Within ML-r2SCAN and r2SCAN+rVV10, trigonal BeMg₂S₃ (space group P3̄m1, no. 164) is found to have a static dielectric constant of 14.9.

Within ML-PBEsol+U, cubic O₈Pt₃Sr₂ (space group P2₁3, no. 198) is found to have a static dielectric constant of 10.7.

Within ML-r2SCAN+U, with HSE06's ε∞, rhombohedral Fe₆Na₉O₃₂P₈Rb₃ (space group R3, no. 146) is found to have a static dielectric constant of 8.8.

Within ML-DFT (r2SCAN), orthorhombic N₄SiZn₄ (space group Pbca, no. 61) is found to have a static dielectric constant of 17.8.

Within ML-r2SCAN and r2SCAN+rVV10, triclinic C₁₂H₁₂O₂S (space group P1, no. 1) is found to have a static dielectric constant of 3.69.

orthorhombic GeO₄Sr₂ (space group Cmce, no. 64) was studied in ML-DFT (r2SCAN), where its static dielectric constant equals 16.2.

Within ML-r2SCAN+U and HSE06, orthorhombic As₂F₁₂H₄MnS₂ (space group Fdd2, no. 43) is found to have a static dielectric constant of 4.90.

monoclinic Cr₉In₇S₂₄ (space group Cm, no. 8) was studied in ML-DFT (r2SCAN), where its static dielectric constant equals 12.2.

Cs3Fe2Cl9 (space group P63/mmc) was studied in ML-r2SCAN+U+rVV10 and HSE06, where its static dielectric constant equals 6.19.

tetragonal O₃SeTlV (space group I4̄c2, no. 120) was studied in ML-DFT (r2SCAN), where its static dielectric constant equals 17.1.

Within ML-DFT (r2SCAN), trigonal AlFeH₆Li (space group P312, no. 149) is found to have a static dielectric constant of 11.9.

Within ML-DFT (r2SCAN), triclinic BCsP₄Si₃ (space group P1, no. 1) is found to have a static dielectric constant of 8.7.

Within ML-DFT (r2SCAN), triclinic F₁₇SrY₅ (space group P1, no. 1) is found to have a static dielectric constant of 10.7.

tetragonal OSeZn₂ (space group P4̄m2, no. 115) was studied in ML-DFT (r2SCAN), where its static dielectric constant equals 11.1.

Within ML-r2SCAN+U and HSE06, triclinic Mg₈Mn₂Ni₃O₁₃ (space group P1̄, no. 2) is found to have a static dielectric constant of 11.6.

Within ML-PBE0, orthorhombic HoKO₂ (space group P2₁2₁2, no. 18) is found to have a static dielectric constant of 13.6.

monoclinic Mg₃S₂Te (space group Cc, no. 9) was studied in ML-r2SCAN and r2SCAN+rVV10, where its static dielectric constant equals 6.9.

SrMg3Pb4O12 (space group P-1) was studied in ML-r2SCAN+U and HSE06, where its static dielectric constant equals 17.3.

Within ML-r2SCAN+U, with HSE06's ε∞, orthorhombic F₅FeGa (space group Immm, no. 71) is found to have a static dielectric constant of 7.4.

Within ML-r2SCAN+rVV10, RaZnO2 (space group P3121) is found to have a static dielectric constant of 13.6.

rhombohedral MoO₆TiV₂ (space group R3, no. 146) was studied in ML-r2SCAN+U and HSE06, where its static dielectric constant equals 19.6.

orthorhombic CrO₆Y₃ (space group Cmc2₁, no. 36) was studied in ML-DFT (r2SCAN), where its static dielectric constant equals 14.1.

monoclinic GeO₁₂Sn₃Ti₂ (space group C2, no. 5) was studied in ML-DFT (r2SCAN), where its static dielectric constant equals 23.0.

BaMn4Fe3PdO15 (space group Cmcm) was studied in ML-r2SCAN+U and HSE06, where its static dielectric constant equals 16.9.

SrCaZnBi2 (space group Cmc21) was studied in ML-r2SCAN and r2SCAN+rVV10, where its static dielectric constant equals 21.5.

orthorhombic As₄Ga₂Sr₃ (space group Pnma, no. 62) was studied in ML-HSEsol, where its static dielectric constant equals 16.8.

Rb6Ca2MnH12 (space group I4/mmm) was studied in ML-DFT (r2SCAN), where its static dielectric constant equals 9.0.

Within ML-hybrid DFT (HSE06), cubic O₇Sn₂Ta₂ (space group Fd3̄m, no. 227) is found to have a static dielectric constant of 172.

Within ML-DFT (r2SCAN), monoclinic Al₃O₂₄Y₁₃ (space group C2, no. 5) is found to have a static dielectric constant of 12.4.

Within ML-r2SCAN and r2SCAN+rVV10, monoclinic NbO₃ (space group P2₁/m, no. 11) is found to have a static dielectric constant of 18.3.

Within ML-r2SCAN and r2SCAN+rVV10, Ba2Sr6Te7Se (space group P-1) is found to have a static dielectric constant of 10.7.

Within ML-r2SCANh, SrY3In3O10 (space group P-421m) is found to have a static dielectric constant of 19.4.